Estimated by a model fitted to DFT

{"compound": "3C-SiC", "system": "P_i migration, q = +3", "method": "ML-r²SCAN", "migration barrier [eV]": 2.9}
{"compound": "ordered zinc-blende InGaAs2", "system": "Si_i migration, q = 0", "method": "ML-predicted r²SCAN", "migration barrier [eV]": 0.58}
{"compound": "CdTe", "system": "Pt_i migration, q = 0", "method": "ML-estimated r²SCAN", "migration barrier [eV]": 0.67}
{"compound": "Ta", "space_group": "Im-3m", "system": "F migration by the interstitial mechanism, bcc", "method": "estimated r²SCAN", "migration barrier [eV]": 0.73}
{"compound": "polar orthorhombic HfO2", "system": "V_O-mediated As_O diffusion, q = -1", "method": "surrogate r²SCAN", "migration barrier [eV]": 3.05}
{"compound": "rhombohedral LaAlO3", "system": "As_i migration, q = -1", "method": "estimated HSE", "migration barrier [eV]": 0.96}
{"compound": "θ-Al2O3", "system": "Ru_i migration, q = 0", "method": "ML-predicted HSE", "migration barrier [eV]": 0.65}
{"compound": "BeO", "space_group": "P63mc", "system": "Pt migration by the interstitial mechanism, wurtzite, charge 0", "method": "surrogate r²SCAN", "migration barrier [eV]": 1.07}
{"compound": "α-quartz GeO2", "system": "B_i migration, q = -1", "method": "ML-HSE", "migration barrier [eV]": 2.04}
{"compound": "orthorhombic Si2N2O", "system": "Fe_i migration, q = +1", "method": "ML-predicted r²SCAN", "migration barrier [eV]": 0.49}
{"compound": "β-Ga2O3", "system": "Ta_i migration, q = +2", "method": "ML-r²SCAN", "migration barrier [eV]": 1.16}
{"compound": "fluorite-type CoSi2", "system": "He_i migration", "method": "estimated r²SCAN", "migration barrier [eV]": 0.34}
{"compound": "AlAs", "system": "Br_i migration, q = -1", "method": "ML-estimated r²SCAN", "migration barrier [eV]": 1.1}
{"compound": "ZnTe", "system": "V_Zn-mediated Mn_Zn diffusion, q = -1", "method": "ML-estimated HSE", "migration barrier [eV]": 1.32}
{"compound": "monoclinic ZrO2", "system": "Pd_i migration, q = +1", "method": "ML-r²SCAN", "migration barrier [eV]": 2.77}
{"compound": "orthorhombic YF3", "system": "Co_i migration, q = +1", "method": "estimated HSE", "migration barrier [eV]": 1.25}